# Properties predicted by machine learning for materials that may not exist (not simulated directly)

When Zr$_{8}$ZnPb$_{7}$O$_{24}$ (P1, No. 1) is calculated with ML-r2SCAN meta-GGA, the ε$_{∞}$ (r2SCAN) is 5.4.